Estimated by a model fitted to DFT

Formula; Space group; Case; Method; Remark; Result
HfZrO4; Pc; Ta on Hf's site next to interstitial Na, an ordered alloy; ML-HSE06; shallow levels aren't counted; (2+/+) level's depth below the conduction band minimum 1.12 eV
wurtzite beryllium oxide; No. 186; nitrogen-fluorine pair (N_i–F_i); ML-predicted HSE06; -; binding energy E_b for F_i^- + N_i^- → (F_i-N_i)^2- (energy cost of separating the pair) 0.2 eV
alpha-Al2O3; R-3c; Zn on Al's site next to interstitial Ni; surrogate HSE06; -; binding energy E_b for Zn_Al^- + Ni_i^0 → (Zn_Al-Ni_i)^- (energy cost of separating the pair) 0.39 eV
diamond-cubic carbon; -; As_i diffusion, net charge 0; estimated HSE06; -; migration barrier 4.36 eV
SiC; F-43m; In migration by the interstitial mechanism, 3C, charge +3; surrogate r2SCAN; -; migration barrier 3.28 eV
disilicon dinitride oxide; No. 36; vacancy-tellurium pair (Vac_Si–Te_O); ML-estimated HSE06; -; binding energy E_b for Fermi level at the valence band maximum (energy cost of separating the pair) 7.29 eV
wurtzite zinc oxide; No. 186; yttrium-copper pair (Y_Zn–Cu_Zn); ML-HSE06; shallow levels aren't counted; (+/0) level relative to the valence band maximum 2.23 eV
HfO2; Pca21; C on Hf's site next to Ta on Hf's site; ML-HSE06; -; binding energy E_b for C_Hf^4- + Ta_Hf^3- → (C_Hf-Ta_Hf)^7- (energy cost of separating the pair) -0.23 eV
rutile tin dioxide; No. 136; yttrium-boron pair (Y_Sn–B_Sn); ML-predicted HSE06; -; binding energy E_b for B_Sn^0 + Y_Sn^0 → (B_Sn-Y_Sn)^0 (energy cost of separating the pair) 1.45 eV
zinc-blende ZnS; No. 216; fluorine-tantalum pair (F_i–Ta_Zn); ML-predicted HSE06; shallow levels aren't counted; (+/0) level's depth below the conduction band minimum 3.29 eV
monoclinic zirconia; -; nitrogen-manganese pair (N_i–Mn_i); ML-HSE06; -; binding energy E_b for neutral defects (energy cost of separating the pair) 2.18 eV
tetragonal germanium dioxide; -; gallium-silver pair (Ga_Ge–Ag_Ge); surrogate HSE06; -; binding energy E_b for Ag_Ge^0 + Ga_Ge^- → (Ag_Ge-Ga_Ge)^- (energy cost of separating the pair) 0.25 eV
w-aluminum nitride; -; iron-zirconium pair (Fe_i–Zr_Al); ML-estimated HSE06; -; binding energy E_b for Zr_Al^0 + Fe_i^0 → (Zr_Al-Fe_i)^0 (energy cost of separating the pair) 0.84 eV
β-Ga2O3; C2/m; Be on Ga's site next to interstitial Na; surrogate HSE06; -; binding energy E_b for Be_Ga^- + Na_i^+ → (Be_Ga-Na_i)^0 (energy cost of separating the pair) 1.05 eV
cubic yttrium oxide; No. 206; zinc-zinc pair (Zn_Y–Zn_Y); ML-estimated HSE06; shallow levels aren't counted; (-/2-) level relative to the valence band maximum 1.59 eV
A-lanthanum oxide; -; nitrogen-carbon pair (N_i–C_La); estimated HSE06; -; binding energy E_b for C_La^+ + N_i^- → (C_La-N_i)^0 (energy cost of separating the pair) 1.51 eV
wurtzite GaN; P63mc; Na on Ga's site next to P on N's site; surrogate HSE06; shallow levels aren't counted; (2+/0) level relative to the valence band maximum 0.93 eV
α-quartz SiO2; P3221; Be on Si's site next to Ga on Si's site; surrogate HSE06; -; binding energy E_b for Fermi level at the conduction band minimum (energy cost of separating the pair) -2.01 eV
silicon-I; -; scandium-indium pair (Sc_Si–In_Si); ML-estimated HSE06; shallow levels aren't counted; (+/0) level relative to the valence band maximum 0.17 eV
zinc-blende cadmium telluride; -; Co_i diffusion, doubly positive; ML-estimated HSE06; -; migration barrier 0.48 eV
zircon-type hafnium silicate; -; vacancy-beryllium pair (Vac_Si–Be_Hf); surrogate HSE06; shallow levels aren't counted; (0/-) level relative to the valence band maximum 1.66 eV
InGaZnO4; P2/m; Ta on In's site next to interstitial F, an ordered alloy; ML-predicted HSE06; -; binding energy E_b for Ta_In^2+ + F_i^- → (Ta_In-F_i)^+ (energy cost of separating the pair) 0.84 eV
zinc-blende gallium antimonide; -; interstitial vanadium diffusion, triply positive; ML-estimated r2SCAN; -; migration barrier 1.18 eV
ordered zinc-blende In0.5Ga0.5As; -; Cr_i diffusion, doubly positive; surrogate HSE06; -; migration barrier 0.63 eV